Estimates, from a fitted model

For each compound: ML-estimated atomic volume [Å³]; ML-estimated formation enthalpy [eV/atom]; ML-estimated thermal conductivity [W/(m K)]; ML-estimated T_m [K]; ML-estimated indentation hardness [GPa]
Mn2Nb2Co2O9, 11.35, -2.3, 2.5, 1644, 7.2
Ge8Se3, 22.7, -0.13, 3.1, 775, 2.81
NbHg3, 19.61, 0.07, 29, 1085, 1.52
CaBH5 (space group P2_1/c), 9.45, -0.41, 3.9, 886, 2.49
HC5SBrN3F (space group P2_1/c), 14.62, 0.09, 1.9, 476, 1.56
W2K8I, 54.0, -0.06, 7.6, 621, 0.391
Sr2HfF8, 13.72, -4.2, 1.6, 1307, 2.60
Y6MgAl7Fe2Si4, 19.00, -0.65, 3.1, 1628, 7.4
Rb3Co2Ta3S12, 24.5, -1.1, 1.1, 1213, 2.41
P3Ru, 15.21, -0.58, 22, 1697, 13.1
CoErO10Sb5, 15.52, -1.8, 1.3, 1161, 3.83
K6CdCl8, 29.6, -2.1, 1.3, 880, 0.305
HoPd6Sb6, 20.3, -0.62, 10, 1252, 4.00
Li3Fe2Mo3O12, 12.68, -2.0, 2.5, 1272, 4.85
ScPIr2O8, 11.23, -2.0, 7.7, 1615, 12.2
CdH4C3N3ClO, 12.41, -0.25, 1.2, 518, 1.34
ErPbCu2, 18.51, -0.35, 29, 1271, 2.61
CsCrBAs2HO9, 13.78, -1.9, 1.8, 1200, 5.4
AlI3TeC2F6, 24.4, -1.5, 1.2, 470, 1.68
Hf(SeO4)2, 13.38, -1.6, 3.3, 1017, 4.56
CdGa4I6 (space group P4/mnc), 34.7, -0.56, 0.69, 598, 0.69
Rb2PtCl4, 31.9, -1.6, 0.9, 777, 0.72
LiCa2BiO4, 14.13, -2.4, 1.9, 1586, 4.68
SbS2NBr6, 30.2, -0.23, 0.68, 392, 0.78